# Properties predicted by machine learning for materials that may not exist (not simulated directly)

## monolayer MoSi2N4 on HfN(100)
ML-r2SCAN+rVV10 with HSE06 band edges results
remark: this method failed a lab check
electron injection barrier: -0.1 eV

## InAlAs2(001)/ScPd interface
ML-r2SCAN with HSE06 band edges results
remark: this method failed a lab check
electron injection barrier: 0.3 eV